Rough figures, taken from calculations and perturbed at random

Compound	Space group	System	Theory	Remark	Result
2H-WSe2	-	W vacancy (V_{W})	approximate HSE06	-	(2−/−) defect level above the top of the valence band 0.53 eV
h-BN	P63/mmc	C–H defect pair (C_{N}–H_{i})	approximate HSE06	C_N–H_i(-2) is lower with its parts further apart	binding energy (Fermi energy at the conduction band edge, energy released on pairing) -0.52 eV
β-Ga2O3	C2/m	N–Zn defect pair (N_{O}–Zn_{Ga})	approximate HSE06	-	binding energy (N_{O}^•• + Zn_{Ga}^× ⇌ (N_{O}–Zn_{Ga})^••, energy released on pairing) 1.27 eV
rutile GeO2	-	Ga–H defect pair (Ga_{Ge}–H_{i})	approximate HSE06	-	binding energy (Ga_{Ge}′ + H_{i}^• ⇌ (Ga_{Ge}–H_{i})^×, energy released on pairing) 0.99 eV